These calculated values have been blurred a little, so none is exact

* diamond cubic Si, nearest-neighbour pair of P at a site normally held by Si and B occupying one Si site: approximate HSE06 stabilization energy of the pair in B_Si(-1) + P_Si(+1) → B_Si–P_Si(0) -0.17 eV